Estimates for ideal, clean interfaces

Calculations on Ta(110) bonded to rutile-structured GeO₂(110) with ML-estimated r2SCAN+rVV10 (remark: this method failed a lab check: a work of adhesion's change between two substrates) yield a separation work of 2.54 J/m2.